Surrogate-model predictions

ML-predicted r²SCAN+rVV10 run on Cs2TeCl6(110) with a LaPd3(110) overlayer (remark: this method failed a lab check: work of separation) finished: interface separation energy = 1.7 J/m^2
ML-predicted r²SCAN+rVV10 run on P-3m1 Ta2C(0001) on Cmcm BaPd(111) finished: interface separation energy = 2.47 J/m^2